formula	symmetry	method	remark	result
interface between ScMo and HfO2	-	ML-r²SCAN	a learned potential made the glass	unrelaxed work of separation 3.71 J/m2
amorphous Si83Sc17 oxynitride with 22% N	-	ML-r²SCAN	a learned potential made the glass	formation energy per atom -2.55 eV/atom
Os2ScZr	Fm-3m	ML-r²SCAN	-	estimated E_gap 0.00 eV
Ti2N/ZnTe(110)	-	ML-r²SCAN	-	interface energy per unit area 1.12 J/m2